Machine-learning estimates, not calculations

We ran surrogate r²SCAN+rVV10 on cubic LiCl (100) covered by orthorhombic Rh2O3 (001) and found that its work of separation is 0.8 J/m2.
When Pm-3n W(100) on P42/mmc PtS(101) is calculated with surrogate r²SCAN+rVV10 (remark: this method failed a lab check: work of separation), the work of separation is 3.5 J/m2.
When L12 VRh3 (111) covered by C15 YRh2 (111) is calculated with surrogate r²SCAN+rVV10, the work of separation is 4 J/m2.
We ran surrogate r²SCAN+rVV10 on tetragonal CaHI (001) covered by CsCl-type PrCd (111) (remark: this method failed a lab check: work of separation) and found that its work of separation is 0.3 J/m2.